Machine-learning estimates, not calculations

| formula | functional | remark | result |
|---|---|---|---|
| LaGa₂(0001) covered by As(0001) | ML-predicted r2SCAN+rVV10 | - | work per unit area to separate the interface into two free surfaces 1.87 J m-2 |
| LiO(0001) covered by CoSn₂(110) | ML-predicted r2SCAN+rVV10 | this method failed a lab check: work of separation | work per unit area to separate the interface into two free surfaces 1.81 J m-2 |
| P-3m1 Ta2C(01-11) on Im-3m V(100) | ML-predicted r2SCAN+rVV10 | - | work per unit area to separate the interface into two free surfaces 4.65 J m-2 |
| PrMg₂(110) covered by AcH₂(110) | ML-predicted r2SCAN+rVV10 | - | work per unit area to separate the interface into two free surfaces 1.51 J m-2 |
| Fm-3m Co2FeGa(111) on P63/mmc TaS2(0001) | ML-predicted r2SCAN+rVV10 | - | work per unit area to separate the interface into two free surfaces 2.38 J m-2 |
| SrTiO₃(110) covered by PtO₂(010) | ML-predicted r2SCAN+rVV10 | - | work per unit area to separate the interface into two free surfaces 2.1 J m-2 |
| NbGa₃(001) covered by LaMg(100) | ML-predicted r2SCAN+rVV10 | - | work per unit area to separate the interface into two free surfaces 2.74 J m-2 |
| Ta(100) covered by Tc(101̄0) | ML-predicted r2SCAN+rVV10 | - | work per unit area to separate the interface into two free surfaces 5.27 J m-2 |
| Ti₃Al(0001) covered by NbIr₃(111) | ML-predicted r2SCAN+rVV10 | - | work per unit area to separate the interface into two free surfaces 5.82 J m-2 |
| Mn₂Au(103) covered by Ni₃C(101̄4) | ML-predicted r2SCAN+rVV10 | - | work per unit area to separate the interface into two free surfaces 3.38 J m-2 |
| ThGe(100) covered by TiSe(101̄0) | ML-predicted r2SCAN+rVV10 | - | work per unit area to separate the interface into two free surfaces 0.98 J m-2 |
| Os(0001) on a BaO(001) (rock salt type) substrate | ML-predicted r2SCAN+rVV10 | this method failed a lab check: a work of adhesion's change between two substrates | reversible work per unit area to separate the interface into two free surfaces 0.86 J m-2 |
| Si₂N₂O(110) covered by RhF₃(011̄2) | ML-predicted r2SCAN+rVV10 | - | work per unit area to separate the interface into two free surfaces 2.31 J m-2 |
| SmRh(100) covered by Ni₃Si(100) | ML-predicted r2SCAN+rVV10 | - | work per unit area to separate the interface into two free surfaces 4.62 J m-2 |
| YNi₂(110) covered by NbGa₃(101) | ML-predicted r2SCAN+rVV10 | - | work per unit area to separate the interface into two free surfaces 3.74 J m-2 |
| Cr(100) covered by Hf(101̄0) | ML-predicted r2SCAN+rVV10 | - | work per unit area to separate the interface into two free surfaces 3.25 J m-2 |